Machine-learned estimates follow: all values approximate what the named method would give, and none is a calculation or measurement. Some random noise has been added.

We consider the Cu interstitial in the first coordination shell of the Sc-on-Si substitution in Si (Fd-3m) (remark: all defects neutral), for which the estimated HSE06 binding energy is about 2.6 eV.
Based on estimated HSE06, the sequential binding energy (energy with which the preformed neutral cluster holds one further neutral interstitial) for the complex formed when an extra Li atom between lattice sites joins a monovacancy with three In substituted in its first shell in silicon is estimated at 0.9 eV.
In estimated HSE06, the pair dissociation energy (energy needed to split the neutral pair into isolated neutral defects) associated with interstitial Na in the first coordination shell of Mn at an interstitial site in SiGe, ordered as zinc blende (the real alloy is random) is 1.1 eV.
With estimated HSE06, the interstitial trapping energy for the defect in silicon made by adding an extra Pd atom between lattice sites to a monovacancy with one Al substituted in its first shell (remark: all defects neutral) is about 3.7 eV.
Checked the estimated HSE06 binding energy (separated minus paired, all defects neutral) for the nearest-neighbour configuration of Cd at a site normally held by Si and Cu substituting for Si in Si (Fd-3m) and got 1.4 eV.
The estimated HSE06 data give the pair binding energy (energy of the isolated neutral defects minus that of the neutral pair) for Cr on the Si sublattice next to one Co atom in an interstitial position in SiGe (F-43m) as 1.6 eV.
We report the estimated HSE06 trapping energy (energy released when the neutral cluster binds one more neutral interstitial) for one Ru atom in an interstitial position added to a complex of one vacancy and four Al on adjoining lattice sites in Ge (Fd-3m) as 2.26 eV.
Within estimated HSE06, the sequential binding energy (energy with which the preformed neutral cluster holds one further neutral interstitial) for the Ag interstitial bound to a single C3V defect in Ge comes to about 3.9 eV.
Turning to the complex formed when one Ag atom in an interstitial position joins a monovacancy with four Sn substituted in its first shell in Si, the estimated HSE06 attachment energy (one extra neutral interstitial joining a neutral cluster, positive if bound) amounts to about 1.4 eV.
For a system consisting of the nearest-neighbour configuration of Mg on the Si sublattice and vanadium at a site normally held by Ge in SiGe, ordered as zinc blende (the real alloy is random), the estimated HSE06 neutral-state binding energy is 1.6 eV.
Applied to a single Ga2AlV defect in germanium, estimated HSE06 gives the total binding energy (fully separated minus clustered, neutral charge states throughout) as 1.6 eV.
Going by estimated HSE06, the neutral-state binding energy for the Co interstitial directly beside substitutional Ca on the Ge site in SiGe (F-43m) should be about 2.8 eV.
When the MgInV complex in germanium is treated with estimated HSE06, the total association energy (energy released when the vacancy and all dopants come together, all species neutral) is 2.7 eV.
Estimated pairing energy (isolated neutral defects minus neutral pair, positive if bound) for SiGe, ordered as zinc blende (the real alloy is random) with substitutional B on the Si site sitting right next to Cr substituting for Ge (estimated HSE06): 0.3 eV.
Estimated HSE06 predicts the neutral-interstitial binding energy for interstitial Li added to a single S4V defect in silicon to be about 1.26 eV.
The estimated HSE06 functional places the interstitial trapping energy for a vacancy whose nearest neighbours include one S in Ge (Fd-3m) with interstitial Fe attached (remark: all defects neutral) at 3.49 eV.
In the estimated HSE06 description of the first-neighbour pair formed by substitutional Sc on the Si site and the H_Ge substitutional defect in SiGe, ordered as zinc blende (the real alloy is random), the neutral-state binding energy is 2.9 eV.
